{"formula": "Al24.2Ca11.4Ba8.4O56 glass", "xc": "ML-r²SCAN", "remark": "a learned potential made the glass", "static dielectric constant": 10.9}
{"formula": "chalcopyrite MgSnP2", "case": "Mg vacancy, optimal growth conditions for forming the defect", "xc": "ML-r²SCAN+rVV10 with HSE06 band edges", "remark": "further charges may be stable", "formation energy with Fermi level in mid gap [eV]": 2.47}
{"formula": "junction between In0.25Ga0.75As and Al0.4375Ga0.5625Sb on a (110) InAs0.8125Sb0.1875 substrate", "xc": "ML-HSE06+SOC", "remark": "this method failed a lab check", "electron barrier from the first layer into the second [eV]": 1.40}
{"formula": "AgAuSc2O4", "sg": "P-6m2", "case": "neutral Au vacancy, Au-rich", "xc": "ML-r²SCAN", "formation energy [eV]": 0.83}
{"formula": "amorphous La73Hf15Sb8Al4 oxide", "xc": "ML-r²SCAN+rVV10", "remark": "a learned potential made the glass", "Young's modulus [GPa]": 88}
{"formula": "orthorhombic Bi2ThHfO7", "sg": "#63", "xc": "ML-r²SCAN, quasi-harmonic to first order", "mean linear thermal expansion at 300 K by r2SCAN [10⁻⁶/K]": 7.2}
{"formula": "two-layer NiS", "xc": "ML-r²SCAN+rVV10", "remark": "this method failed a lab check", "work of separation [J/m²]": 0.454}
{"formula": "monoclinic RbSb3Te3", "sg": "#11", "xc": "ML-r²SCAN", "bulk modulus [GPa]": 15.8}